Formula & Symmetry & System & Functional & Remark & Result \\
\hline
amorphous Al57Sb36Ta7 oxynitride with 26% N & - & - & an ML model of a learned potential & - & density 4.54 g/cm3 \\
Cd(0001)–orthorhombic perovskite-structured LaInO$_{3}$(010) interface & - & - & ML-r2SCAN+rVV10 with HSE06 band edges & - & Schottky barrier height for electrons 1.60 eV \\
tetragonal Gd1 O16 V1 Zr6 & I-4m2 & - & ML-hybrid DFT (HSE06) & - & estimated electronic band gap 4.26 eV \\
amorphous Ti54Y46 oxide & - & - & ML-DFT (r2SCAN) & a learned potential made the glass & dielectric constant κ (static) 23.9 \\
tetragonal Au4 Ba1 Cl8 F8 Sr1 & I422 & - & ML-DFT (r2SCAN) & - & ε$_{∞}$ 3.03 \\
triclinic C$_{10}$H$_{9}$BrO$_{5}$ & P-1 & - & ML-DFT (r2SCAN) & - & orientation-averaged linear expansion coefficient α(300 K) 20.9 ppm/°C \\
orthorhombic Ba3 Li1 Nb4 O15 Ru1 & Pmc2$_{1}$ & - & ML-DFT (r2SCAN) & - & estimated electronic band gap 0.13 eV \\
Rh(001) on Sr-ended SrSnO3(010) (orthorhombic perovskite structure) & - & - & ML-r2SCAN+rVV10 with HSE06 band edges & - & Schottky barrier height for electrons 0.63 eV \\
tetragonal As2 Mn1 O6 & P4$_{2}$/mnm & (100) face & ML-DFT (r2SCAN) & - & vacuum work function 6.33 eV \\
NaTa$_{0.5}$Sb$_{0.5}$O$_{3}$/PbZr$_{0.25}$Ti$_{0.75}$O$_{3}$ interface, (001) orientation, at the in-plane lattice constant of Ba$_{0.5}$Sr$_{0.5}$Zr$_{0.25}$Sn$_{0.75}$O$_{3}$ & - & - & an ML model of a dielectric-dependent hybrid+SOC & this method failed a lab check & band offset VBM(first layer) − VBM(second layer) -1.29 eV \\
YCo6Si6 & Pm-3m & - & ML-DFT (r2SCAN) & - & modulus of rigidity (G) 112 GPa \\
monoclinic Rh4 Si2 Sm3 & C2/m & - & ML-DFT (r2SCAN) & - & bare plasma frequency ω$_{pl}$ 3.20 eV \\